Machine-learning estimates, not calculations

At the estimated r2SCAN+rVV10 level, R-3m MoB2(01-12) on Fm-3m Pd(100) shows an ideal work of separation (W_sep) of 4.18 J m⁻².
At the estimated r2SCAN+rVV10 level, Ni₃Se₂(011̄2) [R32]/MgWO₄(110) [P2/c] (remark: this method failed a lab check: work of separation) shows an ideal work of separation (W_sep) of 0.66 J m⁻².
At the estimated r2SCAN+rVV10 level, P-43m Cu3NbSe4(100) on Pnma SrHfO3(101) shows an ideal work of separation (W_sep) of 1.04 J m⁻².
According to estimated r2SCAN+rVV10, Pt(110) [Fm3̄m]/CdSnAs₂(110) [I4̄2d] (remark: this method failed a lab check: work of separation) has an ideal work of separation (W_sep) of 2.99 J m⁻².
According to estimated r2SCAN+rVV10, HfGe₂(010) [Cmcm]/Mg(0001) [P6₃/mmc] has an ideal work of separation (W_sep) of 1.96 J m⁻².
At the estimated r2SCAN+rVV10 level, Pm-3m VRh3(100) on C2/m TaSb2(20-1) shows an ideal work of separation (W_sep) of 3.1 J m⁻².
According to estimated r2SCAN+rVV10, Cd(101̄0) [P6₃/mmc]/BaMg₂Sb₂(101̄1) [P3̄m1] (remark: this method failed a lab check: work of separation) has an ideal work of separation (W_sep) of 0.71 J m⁻².
At the estimated r2SCAN+rVV10 level, PaIr₃(100) [Pm3̄m]/Tb(101̄0) [P6₃/mmc] shows an ideal work of separation (W_sep) of 5.03 J m⁻².
According to estimated r2SCAN+rVV10, Im-3m Ta(110) on P21/m ZrTe3(10-1) has an ideal work of separation (W_sep) of 2.44 J m⁻².
According to estimated r2SCAN+rVV10, CoSi(100) [P2₁3]/BaO₂(110) [I4/mmm] (remark: this method failed a lab check: work of separation) has an ideal work of separation (W_sep) of 1.59 J m⁻².
At the estimated r2SCAN+rVV10 level, Fm-3m CeO2(111) on P63mc CdBr2(0001) [4H polytype] shows an ideal work of separation (W_sep) of 0.33 J m⁻².
At the estimated r2SCAN+rVV10 level, Nb₃Sn(110) [Pm3̄n]/V₃S(110) [I4̄2m] shows an ideal work of separation (W_sep) of 4.12 J m⁻².
According to estimated r2SCAN+rVV10, Si(100) [Fd3̄m]/Cu₂WS₄(001) [I4̄2m] has an ideal work of separation (W_sep) of 0.87 J m⁻².
At the estimated r2SCAN+rVV10 level, VB₂(101̄2) [P6/mmm]/YNi₂(111) [Fd3̄m] shows an ideal work of separation (W_sep) of 3.96 J m⁻².
At the estimated r2SCAN+rVV10 level, P63/mmc NbSe2(0001) on P4/mmm MnAl(001) shows an ideal work of separation (W_sep) of 1.82 J m⁻².
At the estimated r2SCAN+rVV10 level, TbZn(100) [Pm3̄m]/Fe(110) [Im3̄m] shows an ideal work of separation (W_sep) of 3.65 J m⁻².